# Learned estimates of DFT results for materials that may not exist

BaTiO3/K0.5Ag0.5Ta0.25Sb0.75O3 on Ba0.5Sr0.5TiO3(001) by an ML model of a dielectric-dependent hybrid + spin-orbit coupling (remark: this method failed a lab check) → barrier height for holes going from BaTiO₃ to K₀.₅Ag₀.₅Ta₀.₂₅Sb₀.₇₅O₃ 0.24 eV
β-Al₁.₂₅In₀.₅Ga₀.₂₅O₃/β-(AlₓGa₁₋ₓ)₂O₃ (x = 0.25) interface, pseudomorphic on β-In₀.₂₅Ga₁.₇₅O₃(2̄01) by an ML model of a dielectric-dependent hybrid + spin-orbit coupling (remark: this method failed a lab check) → barrier height for holes going from β-Al₁.₂₅In₀.₅Ga₀.₂₅O₃ to β-Al₀.₅Ga₁.₅O₃ -0.01 eV
β-AlGaO3/β-Ga2O3 on β-Al1.25In0.25Ga0.5O3(001) by an ML model of a dielectric-dependent hybrid + spin-orbit coupling (remark: this method failed a lab check) → barrier height for holes going from β-AlGaO₃ to β-Ga₂O₃ -0.10 eV
LaInO3/Sr0.5Pb0.5Hf0.75Ti0.25O3 on PbZr0.75Ti0.25O3(001) by an ML model of a dielectric-dependent hybrid + spin-orbit coupling (remark: this method failed a lab check) → barrier height for holes going from LaInO₃ to Sr₀.₅Pb₀.₅Hf₀.₇₅Ti₀.₂₅O₃ -0.60 eV
β-(InₓGa₁₋ₓ)₂O₃ (x = 0.25)/β-AlInₓGa₁₋ₓO₃ (x = 0.25) interface, pseudomorphic on β-Ga₂O₃(010) by an ML model of a dielectric-dependent hybrid + spin-orbit coupling (remark: this method failed a lab check) → barrier height for holes going from β-In₀.₅Ga₁.₅O₃ to β-AlIn₀.₂₅Ga₀.₇₅O₃ 0.11 eV
β-Al1.25In0.25Ga0.5O3/β-Al0.5Ga1.5O3 on β-AlIn0.25Ga0.75O3(010) by an ML model of a dielectric-dependent hybrid + spin-orbit coupling (remark: this method failed a lab check) → barrier height for holes going from β-Al₁.₂₅In₀.₂₅Ga₀.₅O₃ to β-Al₀.₅Ga₁.₅O₃ -0.22 eV
KTaₓNb₁₋ₓO₃ (x = 0.5)/BaSnO₃ interface, pseudomorphic on PrScO₃(001) by an ML model of a dielectric-dependent hybrid + spin-orbit coupling (remark: this method failed a lab check) → barrier height for holes going from KTa₀.₅Nb₀.₅O₃ to BaSnO₃ 0.53 eV
La0.5Bi0.5AlO3/LaScO3 on LaSc0.25In0.75O3(001) by an ML model of a dielectric-dependent hybrid + spin-orbit coupling (remark: this method failed a lab check) → barrier height for holes going from La₀.₅Bi₀.₅AlO₃ to LaScO₃ 0.27 eV